Formula & Symmetry & System & Method & Result \\
\hline
Ag2 Br4 Mg1 & Fd-3m, cubic & (211) slab & ML-r2SCAN+rVV10 & E_vac − E_VBM 6.36 eV \\
Mo1 Rh1 Sb1 & Pnma, orthorhombic & - & ML-r2SCAN, quasi-harmonic to first order & average linear CTE at room temperature (r2SCAN) 9.0 ×10⁻⁶ K⁻¹ \\